Estimates for ideal, clean interfaces

Task: estimate the ML-predicted r2SCAN+rVV10 result for an Ir(001) coating on monoclinic tungsten trioxide-type WO₃(1̄01) (remark: this method failed a lab check: a work of adhesion's change between two substrates).
Answer: work of separation (WoS) 0.82 J/m^2

Q: What does ML-predicted r2SCAN+rVV10 give for Pm-3n Mo3Si(100) on P63/mmc RhTe(10-10)?
A: The work of interfacial separation is 2.78 J/m^2.